## WSe2 in P42/mnm, Se and W on each other's sites, charge: 0
ML-r2SCAN+U results
close anti-site pair energy: 6.89 eV

## Li6Ag5Ir18Pd15W4 in P4/mmm, Pd and W on each other's sites, charge: 0
ML-r2SCAN meta-GGA results
close anti-site pair energy: 0.51 eV

## InGeSe3 in P-31m, Ge_In + In_Ge antisite pair, charge: 0
ML-r2SCAN+rVV10 results
close anti-site pair energy: 1.96 eV

## V5CdTl4O15Cl in P4, Cd_Tl + Tl_Cd antisite pair, charge: 0
ML-r2SCAN+U results
close anti-site pair energy: 1.12 eV

## In7Pd2Ca2Sr in R-3m, Pd_In + In_Pd antisite pair, charge: 0
ML-r2SCAN meta-GGA results
close anti-site pair energy: 0.75 eV

## Co6Mn3MgSr2 in Fm-3m, Co_Mn + Mn_Co antisite pair, charge: 0
ML-r2SCAN meta-GGA results
close anti-site pair energy: 0.07 eV

## SrCoF4 in I4/mcm, Co and Sr on each other's sites, charge: 0
ML-r2SCAN meta-GGA results
close anti-site pair energy: 1.62 eV

## HfMnZnO4 in I41/a, Zn and Hf on each other's sites, charge: 0
ML-r2SCAN+U results
close anti-site pair energy: 1.09 eV

## YIrInGa4 in Amm2, In and Ir on each other's sites, charge: 0
ML-r2SCAN meta-GGA results
close anti-site pair energy: 1.86 eV

## Mn4SbGeC2 in P-6m2, Sb_Ge + Ge_Sb antisite pair, charge: 0
ML-r2SCAN meta-GGA results
close anti-site pair energy: 0.27 eV

## ordered Hf0.75Zr0.25 in Immm, Hf_Zr + Zr_Hf antisite pair, charge: 0
ML-r2SCAN meta-GGA results
close anti-site pair energy: 0.14 eV

## Zr6HIn2 in P-62m, In_Zr + Zr_In antisite pair, charge: 0
ML-r2SCAN meta-GGA results
close anti-site pair energy: 1.61 eV